Properties predicted by machine learning (not calculations)

At the ML-r²SCAN+rVV10 with HSE06 band edges level, C2/m Ga4GeO8 (001) on top of I4/mmm K2UO4 (001) shows a valence band offset Ev(film) − Ev(substrate) of -2.26 eV.

According to ML-r²SCAN+rVV10 with HSE06 band edges, the ML SnSe2/Ti (11-20) interface (remark: this method failed a lab check) has an n-type barrier height of 0.25 eV.

According to ML-DFT-r2SCAN, the dilute limit of Ru doping in alpha-aluminium has an E_sol relative to the pure solute element of -1.84 eV.

At the ML-DFT-r2SCAN level, orthorhombic LaPdPt2Ga2 intermetallic (Cmmm, #65) shows a predicted bandgap energy of 0.00 eV.